* Sr$_{2}$Zr$_{6}$BCl$_{17}$ (space group No. 87): ML-r2SCAN+rVV10 c$_{v}$ at 298 K 0.442 kJ/(kg K)
* CaMnSbF (space group No. 129): ML-r2SCAN+rVV10 c$_{v}$ at 298 K 0.391 kJ/(kg K)
* BaPbZr$_{2}$S$_{6}$ (space group No. 11): ML-r2SCAN+rVV10 c$_{v}$ at 298 K 0.321 kJ/(kg K)
* Bi2CaTiO6 (space group R3): ML-DFT-r2SCAN c$_{v}$ at 298 K 0.337 kJ/(kg K)
* La$_{14}$ZnIn$_{2}$Pd$_{4}$Rh$_{2}$ (space group No. 111): ML-DFT-r2SCAN c$_{v}$ at 298 K 0.201 kJ/(kg K)
* In$_{2}$SiSe (space group No. 122): ML-r2SCAN+rVV10 c$_{v}$ at 298 K 0.276 kJ/(kg K)
* La$_{3}$N (space group No. 71): ML-r2SCAN+rVV10 c$_{v}$ at 298 K 0.220 kJ/(kg K)
* Li(Se$_{2}$)$_{4}$ (space group No. 115): ML-r2SCAN+rVV10 c$_{v}$ at 298 K 0.333 kJ/(kg K)
* Pd$_{13}$Cu$_{19}$ (space group No. 225): ML-DFT-r2SCAN c$_{v}$ at 298 K 0.293 kJ/(kg K)
* Ba$_{3}$In$_{3}$Ir$_{2}$Se$_{10}$F$_{5}$ (space group No. 2): ML-r2SCAN+rVV10 c$_{v}$ at 298 K 0.265 kJ/(kg K)
* La$_{3}$InGeN (space group No. 166): ML-DFT-r2SCAN c$_{v}$ at 298 K 0.231 kJ/(kg K)
* CaRhH$_{4}$ (space group No. 71): ML-DFT-r2SCAN c$_{v}$ at 298 K 0.519 kJ/(kg K)
* K$_{2}$VMo$_{7}$S$_{16}$ (space group No. 1): ML-DFT-r2SCAN c$_{v}$ at 298 K 0.435 kJ/(kg K)
* LiZnSiO$_{3}$(OH) (space group No. 19): ML-DFT-r2SCAN c$_{v}$ at 298 K 0.738 kJ/(kg K)
* Tb4ZnCd3Ag4O12 (space group Ibam): ML-r2SCAN+rVV10 c$_{v}$ at 298 K 0.304 kJ/(kg K)
* MnSO$_{3}$ (space group No. 2): ML-r2SCAN+U c$_{v}$ at 298 K 0.662 kJ/(kg K)
* LuSc$_{2}$Cu$_{3}$P$_{6}$Se$_{18}$ (space group No. 13): ML-r2SCAN+rVV10 c$_{v}$ at 298 K 0.332 kJ/(kg K)
* Li$_{2}$PdAs$_{2}$O$_{7}$ (space group No. 1): ML-DFT-r2SCAN c$_{v}$ at 298 K 0.571 kJ/(kg K)
* Y2S3O12 (space group Fddd): ML-DFT-r2SCAN c$_{v}$ at 298 K 0.586 kJ/(kg K)
* Nb3Al2C (space group P4132): ML-DFT-r2SCAN c$_{v}$ at 298 K 0.364 kJ/(kg K)
* Zn$_{2}$SeO$_{4}$(TeO$_{3}$) (space group No. 4): ML-DFT-r2SCAN c$_{v}$ at 298 K 0.458 kJ/(kg K)
* AgMn$_{2}$InSe$_{4}$ (space group No. 121): ML-r2SCAN+rVV10 c$_{v}$ at 298 K 0.295 kJ/(kg K)
* MgGdMo3O8 (space group Cc): ML-r2SCAN+U c$_{v}$ at 298 K 0.413 kJ/(kg K)
* KLaMo$_{2}$O$_{8}$ (space group No. 164): ML-DFT-r2SCAN c$_{v}$ at 298 K 0.466 kJ/(kg K)
* Co$_{2}$MnSn (space group No. 225): ML-DFT-r2SCAN c$_{v}$ at 298 K 0.319 kJ/(kg K)
* Ge$_{2}$N (space group No. 136): ML-DFT-r2SCAN c$_{v}$ at 298 K 0.392 kJ/(kg K)
* CaAl$_{2}$Sn$_{2}$O$_{8}$ (space group No. 15): ML-DFT-r2SCAN c$_{v}$ at 298 K 0.509 kJ/(kg K)
* MnFePt$_{5}$ (space group No. 191): ML-DFT-r2SCAN c$_{v}$ at 298 K 0.155 kJ/(kg K)
* Ba$_{2}$SrBiF$_{11}$ (space group No. 13): ML-DFT-r2SCAN c$_{v}$ at 298 K 0.427 kJ/(kg K)
* Lu3TlCdGaF15 (space group Imma): ML-DFT-r2SCAN c$_{v}$ at 298 K 0.380 kJ/(kg K)
* Zn$_{2}$GaO$_{2}$N (space group No. 36): ML-DFT-r2SCAN c$_{v}$ at 298 K 0.470 kJ/(kg K)
* LaInSe$_{2}$ (space group No. 160): ML-r2SCAN+rVV10 c$_{v}$ at 298 K 0.237 kJ/(kg K)